Q: What does ML-r2SCAN give for LaCrCuC2 (Cm, No. 8)?
A: The unscreened plasma frequency is 2.29 eV.